Machine-learning estimates, not calculations

## NbPd3(001) (I4/mmm) deposited on NiGe(001) (Pnma)
surrogate r2SCAN+rVV10 results
work of separation (WoS): 3.5 J m⁻²

## Pm-3m ScAl3(111) on P63/mmc Na3As(10-10)
surrogate r2SCAN+rVV10 results
remark: this method failed a lab check: work of separation
work of separation (WoS): 0.7 J m⁻²

## Ni3S2(21-31) (R32) deposited on Ta(110) (Im-3m)
surrogate r2SCAN+rVV10 results
work of separation (WoS): 3.5 J m⁻²

## YGe3(010) (Cmcm) deposited on YPtSb(110) (F-43m)
surrogate r2SCAN+rVV10 results
remark: this method failed a lab check: work of separation
work of separation (WoS): 1.9 J m⁻²

## Pt2Ge(10-11) (P-62m) deposited on SiO2(100) (P41212)
surrogate r2SCAN+rVV10 results
remark: this method failed a lab check: work of separation
work of separation (WoS): 2 J m⁻²

## SrPd5(10-10) (P6/mmm) deposited on ZrSi(001) (Cmcm)
surrogate r2SCAN+rVV10 results
work of separation (WoS): 4.1 J m⁻²

## In(101) (I4/mmm) deposited on Pt2Te3(0001) (R-3m)
surrogate r2SCAN+rVV10 results
work of separation (WoS): 0.6 J m⁻²

## Sc2O3(110) (Ia-3) deposited on AlF3(11-20) (R-3c)
surrogate r2SCAN+rVV10 results
work of separation (WoS): 1.6 J m⁻²

## Al(001)/K-terminated cubic perovskite-structured KMgF3(001) stack
surrogate r2SCAN+rVV10 results
remark: this method failed a lab check: a work of adhesion's change between two substrates
interfacial cleavage energy: 0.3 J m⁻²

## Ta2Se(001) (P4/nmm) deposited on Ti(0001) (P63/mmc)
surrogate r2SCAN+rVV10 results
work of separation (WoS): 2 J m⁻²

## Fm-3m TaN(100) on I4/mmm Sr2ZnN2(001)
surrogate r2SCAN+rVV10 results
remark: this method failed a lab check: work of separation
work of separation (WoS): 1 J m⁻²

## CuInS2(110) (I-42d) deposited on Sr3V2O8(01-12) (R-3m)
surrogate r2SCAN+rVV10 results
work of separation (WoS): 1 J m⁻²

## Pt(111) (Fm-3m) deposited on Ta3Al2C(100) (P4132)
surrogate r2SCAN+rVV10 results
work of separation (WoS): 5.2 J m⁻²

## P2/c MgWO4(110) on P21/m HfS3(001)
surrogate r2SCAN+rVV10 results
work of separation (WoS): 0.3 J m⁻²

## Pb(001)/molybdenum disilicide-structured MoSi2(101) stack
surrogate r2SCAN+rVV10 results
remark: this method has passed no lab check, and failed one on pairs that react
interfacial cleavage energy: 1.4 J m⁻²

## Bi(0001)/CrB-structured VB(111) stack
surrogate r2SCAN+rVV10 results
remark: this method has passed no lab check, and failed one on pairs that react
interfacial cleavage energy: 1.2 J m⁻²

## Fd-3m LaRu2(100) on Fd-3m ZrMo2(100)
surrogate r2SCAN+rVV10 results
work of separation (WoS): 5.3 J m⁻²

## WTe2(001) (Pmn21) deposited on KN3(100) (I4/mcm)
surrogate r2SCAN+rVV10 results
remark: this method failed a lab check: work of separation
work of separation (WoS): 0.2 J m⁻²

## Nb3Se4(10-10) (P63/m) deposited on CuAl(11-2) (C2/m)
surrogate r2SCAN+rVV10 results
work of separation (WoS): 1.6 J m⁻²

## Ag2F(10-10) (P-3m1) deposited on TiO2(100) (P42/mnm)
surrogate r2SCAN+rVV10 results
remark: this method failed a lab check: work of separation
work of separation (WoS): 1 J m⁻²

## TiAl3(101) (I4/mmm) deposited on BN(110) (F-43m)
surrogate r2SCAN+rVV10 results
remark: this method failed a lab check: work of separation
work of separation (WoS): 2.4 J m⁻²

## BiTi8O7(010) (Cmmm) deposited on NdMg2(111) (Fd-3m)
surrogate r2SCAN+rVV10 results
work of separation (WoS): 1.9 J m⁻²

## Ibam V6Si5(010) on I4/mmm VNi3(001)
surrogate r2SCAN+rVV10 results
work of separation (WoS): 5.1 J m⁻²

## Pnma Sr2Sn(100) on Pna21 MgSiN2(010)
surrogate r2SCAN+rVV10 results
work of separation (WoS): 1.1 J m⁻²

## Pm-3m PrMg(100) on P4/mmm PdHg(101)
surrogate r2SCAN+rVV10 results
work of separation (WoS): 2.4 J m⁻²

## RuP2(010) (Pnnm) deposited on CuInSe2(103) (I-42d)
surrogate r2SCAN+rVV10 results
work of separation (WoS): 1.2 J m⁻²

## Cu3PSe4(010) (Pmn21) deposited on ZnCl2(100) (Pna21)
surrogate r2SCAN+rVV10 results
work of separation (WoS): 0.6 J m⁻²

## ZrRh3(111) (Pm-3m) deposited on Ti3Al(0001) (P63/mmc)
surrogate r2SCAN+rVV10 results
work of separation (WoS): 5.4 J m⁻²

## InGaO3(0001) (P63/mmc) deposited on SrGd2O4(100) (Pnma)
surrogate r2SCAN+rVV10 results
work of separation (WoS): 2.1 J m⁻²

## SrNb4O6(001) (P4/mmm) deposited on PdP2O6(010) (Pmna)
surrogate r2SCAN+rVV10 results
remark: this method failed a lab check: work of separation
work of separation (WoS): 1.8 J m⁻²

## La2O2Te(103) (I4/mmm) deposited on Tb2O2Te(103) (I4/mmm)
surrogate r2SCAN+rVV10 results
work of separation (WoS): 1.5 J m⁻²

## Pm-3m PrHg(111) on I-42d CuBSe2(103)
surrogate r2SCAN+rVV10 results
remark: this method failed a lab check: work of separation
work of separation (WoS): 2 J m⁻²